Task: estimate the ML-r2SCAN meta-GGA result for melt-quenched amorphous Te0.7Al0.14Mg0.12La0.04O1.79 (remark: a learned potential made the glass).
Answer: predicted gap with tail states 2.5 eV

Q: What does ML-HSE06 hybrid DFT give for melt-quenched amorphous Si0.47Ta0.39Sc0.14O2.125 (remark: a learned potential made the glass)?
A: The predicted gap with tail states is 5.1 eV.